Estimated by a model fitted to DFT

Calculations on orthorhombic Ru₅Si₃(010) grown on trigonal La₂O₂S(01-11) with estimated r2SCAN+rVV10 (remark: this method failed a lab check: work of separation) yield a work of separation of 1.32 J/m². Calculations on W(110) on a BaWO₄(001) substrate with estimated r2SCAN+rVV10 (remark: this method failed a lab check: a work of adhesion's change between two substrates) yield a work of separation of 1.2 J/m². With estimated r2SCAN+rVV10, we obtain for Pm-3m TiRu(110) on F-43m CdSe(111)A (remark: this method failed a lab check: work of separation) a work of separation of 1.85 J/m². With estimated r2SCAN+rVV10, we obtain for β-Mo₂N(100) grown on hexagonal Ho(10-10) a work of separation of 3.36 J/m². With estimated r2SCAN+rVV10, we obtain for rhombohedral BiAlO₃(11-20) grown on trigonal Ge₂As₂Te₅(0001) a work of separation of 0.33 J/m². With estimated r2SCAN+rVV10, we obtain for I4/mmm Gd2BiO2(001) on P4/nmm SmSF(001) (remark: this method failed a lab check: work of separation) a work of separation of 2.37 J/m². With estimated r2SCAN+rVV10, we obtain for Ce(111) on a NbC(001) substrate (remark: this method has passed no lab check, and failed one on pairs that react) a work of separation of 2.5 J/m². Calculations on pyrite-type PdAs₂(100) grown on tetragonal Hf₃Te₂(001) with estimated r2SCAN+rVV10 yield a work of separation of 0.44 J/m².